Machine-learning estimates, not calculations

According to ML-predicted HSE06, a complex of nitrogen substituting for oxygen and magnesium substituting for germanium (N(O)–Mg(Ge)) in tetragonal GeO2 (remark: shallow levels aren't counted) has a charge-state transition level (1−/2−) referenced to the VBM of 1.65 eV.
According to surrogate HSE06, a complex of interstitial copper and aluminum substituting for gallium (Cu(i)–Al(Ga)) in hexagonal GaN (remark: shallow levels aren't counted) has a charge-state transition level (2+/1+) referenced to the VBM of 0.58 eV.
At the ML-estimated HSE06 level, a complex of interstitial copper and tellurium substituting for oxygen (Cu(i)–Te(O)) in monoclinic ZrO2 (P21/c) (remark: shallow levels aren't counted) shows a charge-state transition level (4+/2+) referenced to the VBM of 1.48 eV.
According to estimated HSE06, a complex of interstitial iron and aluminum substituting for hafnium (Fe(i)–Al(Hf)) in monoclinic HfO2 (P21/c) (remark: shallow levels aren't counted) has a charge-state transition level (2+/1+) referenced to the VBM of 2.2 eV.
According to estimated HSE06, Mg on Al's site next to interstitial Cl in α-Al2O3 (R-3c) (remark: shallow levels aren't counted) has a charge-state transition level (2+/1+) referenced to the VBM of 0.28 eV.
At the ML-predicted HSE06 level, a complex of silicon substituting for hafnium and indium substituting for zirconium (Si(Hf)–In(Zr)) in ZrHfO4 (Pc) (ordered arrangement of the alloy atoms) (remark: shallow levels aren't counted) shows a charge-state transition level (0/1−) referenced to the VBM of 1.13 eV.
According to estimated HSE06, a complex of manganese substituting for hafnium and iodine substituting for oxygen (Mn(Hf)–I(O)) in hafnon (HfSiO4) (remark: shallow levels aren't counted) has a charge-state transition level (2−/3−) referenced to the VBM of 6.56 eV.
At the ML-predicted HSE06 level, a complex of tellurium substituting for oxygen and nitrogen substituting for oxygen (Te(O)–N(O)) in cubic In2O3 (remark: shallow levels aren't counted) shows a charge-state transition level (2+/1+) referenced to the VBM of 1.3 eV.
At the ML-estimated HSE06 level, In on Si's site next to P on Si's site in β-Si3N4 (P63/m) (remark: shallow levels aren't counted) shows a charge-state transition level (0/2−) referenced to the VBM of 4.48 eV.
According to surrogate HSE06, a complex of a silicon antisite on the carbon site and gold substituting for carbon (Si(C)–Au(C)) in 4H-SiC (remark: shallow levels aren't counted) has a charge-state transition level (0/1−) referenced to the VBM of 1.62 eV.
According to ML-predicted HSE06, a complex of scandium substituting for lanthanum and iron substituting for lanthanum (Sc(La)–Fe(La)) in rhombohedral AlLaO3 (remark: shallow levels aren't counted) has a charge-state transition level (1−/2−) referenced to the VBM of 4.89 eV.
At the ML-predicted HSE06 level, a complex of tungsten substituting for gallium and fluorine substituting for oxygen (W(Ga)–F(O)) in beta-Ga2O3 (C2/m) (remark: shallow levels aren't counted) shows a charge-state transition level (2+/1+) referenced to the VBM of 2.98 eV.